Output of a DFT surrogate for possibly hypothetical materials (not simulated directly)

Calculations on the CuAu(101)/O-terminated PtCoO$_2$(0001) interface with ML-r²SCAN+rVV10 (remark: this method failed a lab check) yield a reversible work per unit area to separate the interface into two free surfaces of 2.37 J/m2.
With ML-r²SCAN+rVV10, we obtain for the Sn(100)/Ni$_2$Si(100) interface (remark: this method failed a lab check) a reversible work per unit area to separate the interface into two free surfaces of 2.13 J/m2.
Calculations on the Ag(001)/RhSi(001) interface with ML-r²SCAN+rVV10 (remark: this method failed a lab check) yield a reversible work per unit area to separate the interface into two free surfaces of 2.09 J/m2.
Calculations on the Pd(111)/Ti-terminated Ti$_2$SnC(0001) interface with ML-r²SCAN+rVV10 (remark: this method failed a lab check) yield a reversible work per unit area to separate the interface into two free surfaces of 5.64 J/m2.